Machine-learning estimates, not calculations

LaCd(100) (Pm-3m) on top of InGaN2(010) (Pmc2_1) [wurtzite (10-10)] was studied in surrogate r²SCAN+rVV10 (remark: this method failed a lab check: work of separation), where its ideal work of separation (W_sep) equals 2.64 J/m².
P4/mmm TiAl(101) on Fm-3m CdO(100) was studied in surrogate r²SCAN+rVV10 (remark: this method failed a lab check: work of separation), where its ideal work of separation (W_sep) equals 3.08 J/m².